Formula & Theory & Unrelaxed work of separation [J/m²] \\
\hline
ML MoSe2/Td-WTe2 & ML-r2SCAN+rVV10 & 0.27 \\
ML SnO/RhTe2 & ML-r2SCAN+rVV10 & 0.33 \\
monolayer SnS2 on PdTe2 & ML-r2SCAN+rVV10 & 0.24 \\
monolayer ZrNCl on Fe(110) & ML-r2SCAN+rVV10 & 0.44 \\
ML HfSe2/Ru(11-20) & ML-r2SCAN+rVV10 & 2.11 \\
monolayer MoSSe (Se side down) on Ga(010) & ML-r2SCAN+rVV10 & 0.38 \\
ML SnS2/Bi(0001) & ML-r2SCAN+rVV10 & 0.32 \\
monolayer GaS on VTe2 & ML-r2SCAN+rVV10 & 0.25 \\
ML SnSe/NbN(100) & ML-r2SCAN+rVV10 & 1.52 \\
ML HfS2/TiC(100) & ML-r2SCAN+rVV10 & 0.53 \\
monolayer InSe on Ag(111) & ML-r2SCAN+rVV10 & 0.59 \\
ML PdSe2/RhTe2 & ML-r2SCAN+rVV10 & 0.33 \\
ML PtTe2/PtTe & ML-r2SCAN+rVV10 & 0.45 \\
ML PtTe2/TaC(100) & ML-r2SCAN+rVV10 & 0.96 \\
ML HfSe2/VS2 & ML-r2SCAN+rVV10 & 0.27 \\
monolayer HfS2 on As(01-12) & ML-r2SCAN+rVV10 & 0.34 \\
ML MoSe2/CoSi2(111) & ML-r2SCAN+rVV10 & 0.40 \\
ML HfSe2/ZrSiS & ML-r2SCAN+rVV10 & 0.27 \\
ML α-In2Se3 (octahedral In down)/RuO2(110) & ML-r2SCAN+rVV10 & 0.48 \\
monolayer WSi2N4 on Os(0001) & ML-r2SCAN+rVV10 & 0.45 \\
monolayer PbI2 on Ti(0001) & ML-r2SCAN+rVV10 & 3.08 \\
ML GaS/As(0001) & ML-r2SCAN+rVV10 & 0.22 \\
ML MoTe2/Cu3Au(111) & ML-r2SCAN+rVV10 & 0.89 \\
ML SnO/PtTe & ML-r2SCAN+rVV10 & 0.28 \\
ML ZrNCl/IrTe2 & ML-r2SCAN+rVV10 & 0.22 \\
ML GaSe/Rh(110) & ML-r2SCAN+rVV10 & 1.29 \\
ML ZrS3/In(101) & ML-r2SCAN+rVV10 & 0.41 \\
ML α-In2Se3 (octahedral In down)/NiSi2(110) & ML-r2SCAN+rVV10 & 0.71 \\
ML MoTe2/VSe2 & ML-r2SCAN+rVV10 & 0.34 \\
ML MoSe2/Mo(110) & ML-r2SCAN+rVV10 & 1.56 \\
ML h-BN/Ru(10-11) & ML-r2SCAN+rVV10 & 0.66 \\
ML h-BN/Ag(100) & ML-r2SCAN+rVV10 & 0.39 \\